Surrogate-model predictions

## IGZO (InGaZnO₄) [P2/m, monoclinic], (Cd(Ga)–Fᵢ) defect complex, ordered alloy structure
estimated HSE06 results
remark: shallow levels aren't counted
transition level above valence band (-1/-2): 1.35 eV

## gallium nitride (GaN), interstitial Nb diffusion, q = +1
surrogate r2SCAN results
migration barrier: 1.5 eV

## gallium arsenide (GaAs), (C(As)–Na(Ga)) defect complex
estimated HSE06 results
binding energy (positive if they attract) (C_As(-1) + Na_Ga(0) + h⁺ → C_As–Na_Ga(0)): 0.5 eV

## 4H-silicon carbide, (Ni(Si)–Vac(C)) defect complex
ML-predicted HSE06 results
remark: shallow levels aren't counted
transition level below conduction band (+1/0): 2.04 eV

## zinc-blende CdTe [F-43m], As on Cd's site next to F on Te's site
surrogate HSE06 results
remark: shallow levels aren't counted
transition level below conduction band (+2/0): 0.71 eV

## fluorite-type calcium fluoride [Fm-3m, cubic], interstitial S diffusion, q = +2
ML-r2SCAN results
migration barrier: 1.35 eV

## θ-Al2O3 [C2/m], interstitial F next to interstitial Na
ML-predicted HSE06 results
binding energy (positive if they attract) (F_i(-1) + Na_i(+1) → F_i–Na_i(0)): 0.99 eV

## A-lanthana, (As(O)–Oᵢ) defect complex
ML-predicted HSE06 results
remark: shallow levels aren't counted
transition level above valence band (+3/+1): 2.4 eV

## cubic Sc2O3 [Ia-3], C on O's site next to interstitial Fe
ML-HSE06 results
remark: shallow levels aren't counted
transition level above valence band (+5/+4): 2.11 eV

## ordered zinc-blende In₀.₅Ga₀.₅As [P-4m2, tetragonal], interstitial Mo diffusion, q = +1
ML-r2SCAN results
migration barrier: 0.66 eV

## diamond cubic Si [Fd-3m], S on Si's site next to interstitial K
estimated HSE06 results
binding energy (positive if they attract) (S_Si(0) + K_i(+1) + e⁻ → S_Si–K_i(0)): 0.8 eV

## anatase (titanium dioxide), (Ca(Ti)–Nᵢ) defect complex
surrogate HSE06 results
binding energy (positive if they attract) (Ca_Ti(-2) + N_i(+1) → Ca_Ti–N_i(-1)): 0.58 eV